Output of a DFT surrogate for materials that may not exist.

Within ML-r2SCAN meta-GGA, Cs3Hg2Cl2F5 (space group I4/mmm) is found to have an estimated bandgap of 2.0 eV. ZrMg3Ga2 (21-31) (space group P6/mmm, no. 191) was studied in ML-r2SCAN meta-GGA, where its WF equals 3.8 eV. Within ML-r2SCAN+rVV10 with HSE06 band edges, the point defect H_i in Tb7RhI12 (space group R-3, no. 148) (remark: further charges may be stable; 4f levels left out) is found to have a (+/0) charge transition level above the VBM of 0.3 eV. Within ML-HSE06 hybrid DFT, Cs vacancy in Cs2Pt3S4 (space group Fmmm) (remark: further charges may be stable) is found to have a (0/-) charge transition level above the VBM of 0.2 eV. LiSrYCl6 (space group P-31c, no. 163) was studied in ML-r2SCAN meta-GGA, where its electron effective mass equals 4 m₀. RbTlCdF4 (space group I4mm, no. 107) was studied in ML-r2SCAN+U, where its estimated bandgap equals 4.4 eV. LaY2RhAl3Ge2 (space group Amm2, no. 38) was studied in ML-r2SCAN meta-GGA, where its incompressibility equals 92 GPa. 1L BiOBr on a ZrC(100) electrode was studied in ML-r2SCAN+rVV10, where its unrelaxed work of adhesion equals 0.4 J m-2.